Rough figures, taken from calculations and perturbed at random

crystal; space group; case; theory; remark; result
rhombohedral lanthanum aluminate; R-3c; complex formed by a F substitutional on O and a Mg substitutional on Al; approximate DFT-HSE06; -; (+2/+1) CTL below the CBM 5.47 eV
α-Al2O3; R-3c; Ge on Al's site next to Hf on Al's site; approximate DFT-HSE06; -; (0/-1) CTL below the CBM 1.35 eV
α-beryllium oxide; -; complex formed by a B substitutional on Be and a Li substitutional on Be; approximate DFT-HSE06; "some electrons of B_Be–Li_Be(-4) may be the host's own; B_Be–Li_Be(-4) may not be converged; B_Be–Li_Be(-6) can rearrange into a lower defect; some electrons of B_Be–Li_Be(-6) may be the host's own; B_Be–Li_Be(-6) may not be converged"; (-4/-6) CTL below the CBM 0.54 eV
cubic carbon; Fd-3m; complex formed by a substitutional Sn atom and the C self-interstitial; approximate DFT-HSE06; "Sn_C–C_i(-1) may not be converged; Sn_C–C_i(-2) may not be converged"; (-1/-2) CTL below the CBM 0.54 eV